# Predictions of a model fitted to DFT for real and hypothetical materials (not simulated directly)

* Ge₄PtRh₃ (space group Pm): ML-DFT-r2SCAN bulk elastic modulus 170 GPa